Machine-learning estimates, not calculations

| crystal | case | method | pair binding energy at total charge +1 [eV] |
|---|---|---|---|
| monoclinic HfO2 | Zr_Hf-Na_i pair | surrogate HSE06 | 0.04 |